Estimated by a model fitted to DFT

P63/mmc Cd(10-10) on R-3m RbLuO2(10-14)
functional: ML-r2SCAN+rVV10
remark: this method failed a lab check: work of separation
work of separation: 0.61 J/m²